Estimated by a model fitted to DFT

CsCl-type YAg(111)/full-Heusler Co2FeGa(111) junction by estimated r2SCAN+rVV10 -> work of separation per unit area 3.49 J m-2
Re(0001)/TiO2(101) (anatase type) interface by estimated r2SCAN+rVV10 (remark: this method failed a lab check: a work of adhesion's change between two substrates) -> interface separation energy 1.29 J m-2